{"compound": "La8Fe5Cu4Pd6", "space_group": "C222", "method": "ML-r2SCAN", "smallest principal Drude plasma energy ħω_p [eV]": 1.6}
{"compound": "BaCa4Mg2ZnIn4", "space_group": "Pm, monoclinic", "method": "ML-r2SCAN", "smallest principal Drude plasma energy ħω_p [eV]": 1.9}
{"compound": "Sn-Mg-Pd compound Sn2Mg6Pd3", "space_group": "P-62m, hexagonal", "method": "ML-r2SCAN", "smallest principal Drude plasma energy ħω_p [eV]": 4.3}
{"compound": "Ti-Zn-Cu compound TiZnCu", "space_group": "P-6m2, hexagonal", "method": "ML-r2SCAN", "smallest principal Drude plasma energy ħω_p [eV]": 2.9}
{"compound": "Cu-Ag-Pd-Pt compound Cu2Ag4PdPt", "space_group": "P312, trigonal", "method": "ML-r2SCAN", "smallest principal Drude plasma energy ħω_p [eV]": 5.8}
{"compound": "Th2Sc12AsP3S6", "space_group": "P4/mmm, tetragonal", "method": "ML-r2SCAN", "smallest principal Drude plasma energy ħω_p [eV]": 2.9}
{"compound": "La2Pd3LiHf4", "space_group": "P-4m2", "method": "ML-r2SCAN", "smallest principal Drude plasma energy ħω_p [eV]": 2.2}
{"compound": "W-Pd compound W3Pd5", "space_group": "Fdd2, orthorhombic", "method": "ML-r2SCAN", "smallest principal Drude plasma energy ħω_p [eV]": 2.9}